{"formula": "Sr₂Cu₃Ga₅", "sg": "Ibam", "xc": "ML-DFT (r2SCAN)", "cohesive energy per atom with spin-orbit coupling (SOC) [eV per atom]": 3.30}
{"formula": "Ti₆InGe", "sg": "P-6m2", "xc": "ML-DFT (PBEsol)", "magnetic moment [μB/atom]": 0.000}
{"formula": "MgFeRuSi", "sg": "F-43m", "xc": "ML-DFT (r2SCAN)", "real part of the dielectric function at 633 nm": -0.6}
{"formula": "HgCd₂F₆", "sg": "P3₁12", "xc": "ML-r2SCAN+rVV10", "magnetic moment [μB/atom]": 0.000}